ML estimates for materials that may not exist

IrCaK₄Si₄O₁₄ (P4̄n2), (102) slab by ML-RPBE → adsorption energy of N by RPBE 1.6 eV
RbFeF4 (Cmcm), (010) surface by ML-RPBE → adsorption energy of C by RPBE 4.8 eV
ZrY₅As₆ (C2/m), (101̄) slab by an ML model of the study of adsorption in HSE06+D4 (starting from r2SCAN+rVV10's structures) → adsorption energy of S by HSE06+D4 -0.9 eV
Au₄Sn₃ (R3̄), (145̄0) slab by an ML model of the study of adsorption in HSE06+D4 (starting from r2SCAN's structures) → adsorption energy of O by HSE06+D4 1.1 eV
AlAuSe₂ (I4̄2d), (110) slab by ML-RPBE → adsorption energy of CH3 by RPBE 1.0 eV
Al₄CoPd₂ (I4/mmm), (101) slab by ML-r²SCAN → adsorption energy of CH3 by r2SCAN 0.3 eV
V₂BaAs₂ (Cm), (001) slab by an ML model of the study of adsorption in HSE06 (starting from r2SCAN's structures) → adsorption energy of H by HSE06 -0.3 eV
La₃Ti₂ZnSi₂Os (P6₃/mmc), (0001) slab by ML-RPBE → adsorption energy of O by RPBE -2.6 eV
Sc₅Na₂S₆ (I4/mmm), (101) slab by ML-RPBE → adsorption energy of H by RPBE -0.4 eV
Os₂IrAl₆Y₂₂ (P6₃/mmc), (101̄1) slab by ML-RPBE → adsorption energy of O by RPBE -3.3 eV
Ni₇Ba₃Sb₂ (P4̄m2), (001) slab by ML-RPBE → adsorption energy of S by RPBE -2.0 eV
Ni₃YGe₂C₂ (Cm), (112̄) slab by ML-RPBE → adsorption energy of O by RPBE -0.5 eV
Mg₆Se₅S (P31m), (0001) slab by ML-RPBE → adsorption energy of CO by RPBE -0.3 eV
Sn₃InSr₂ (P6₃/mmc), (101̄0) slab by ML-RPBE → adsorption energy of H by RPBE 0.0 eV
Zn₅Au₃La (Pbcm), (010) slab by ML-RPBE → adsorption energy of H by RPBE -0.1 eV
YLa₃S (P3m1), (0001) slab by ML-RPBE → adsorption energy of OH by RPBE -2.3 eV